Surrogate-model predictions

[ML-estimated r2SCAN+rVV10] R-3m Ba3As2O8(0001) on Fm-3m CsF(100): work of separation = 0.46 J m-2
[ML-estimated r2SCAN+rVV10] SrMg2N2(0001) with a CaAgP(10-10) overlayer: work of separation = 1.15 J m-2
[ML-estimated r2SCAN+rVV10] R-3m Bi(0001) on I4/mcm CoSn2(110): work of separation = 0.81 J m-2
[ML-estimated r2SCAN+rVV10] Zr(0001) with a Pt2Si(100) overlayer: work of separation = 4.27 J m-2
[ML-estimated r2SCAN+rVV10] LaOF(001) with a Ge(110) overlayer: work of separation = 0.72 J m-2
[ML-estimated r2SCAN+rVV10] GdTaO4(010) with a Ta2Si(211) overlayer (remark: this method failed a lab check: work of separation): work of separation = 1.45 J m-2
[ML-estimated r2SCAN+rVV10] BiOF(001) with a CaWO4(001) overlayer: work of separation = 0.78 J m-2
[ML-estimated r2SCAN+rVV10] Be(0001) coating on Ti-terminated Ti2SC(0001) (remark: this method has passed no lab check, and failed one on pairs that react): work of separation = 4.11 J m-2
[ML-estimated r2SCAN+rVV10] Fm-3m Rh(110) on I41md NbP(103): work of separation = 4.24 J m-2
[ML-estimated r2SCAN+rVV10] Ir3Si4(100) with a CuMnAs(001) overlayer: work of separation = 3.39 J m-2
[ML-estimated r2SCAN+rVV10] Cs2O(10-14) with a CaCN2(01-12) overlayer: work of separation = 0.56 J m-2
[ML-estimated r2SCAN+rVV10] PbSe(111) with a PtCoO2(0001) overlayer (remark: this method failed a lab check: work of separation): work of separation = 2.5 J m-2
[ML-estimated r2SCAN+rVV10] SrMg2N2(0001) with a Ru(0001) overlayer (remark: this method failed a lab check: work of separation): work of separation = 1.65 J m-2
[ML-estimated r2SCAN+rVV10] YGe3(010) with a Co2MnAl(100) overlayer: work of separation = 4.07 J m-2
[ML-estimated r2SCAN+rVV10] R-3m Ge4As2Te7(0001) on R-3m CsICl2(11-20): work of separation = 0.23 J m-2
[ML-estimated r2SCAN+rVV10] Ti2Se(100) with a NiAl(110) overlayer: work of separation = 2.57 J m-2